Surrogate-model predictions

ML-estimated r²SCAN+rVV10 predicts that Fm3̄m ThN(110) grown on P3̄1m BaSb₂O₆(101̄2) (remark: this method failed a lab check: work of separation) has a work of interfacial separation of 3.16 J m-2.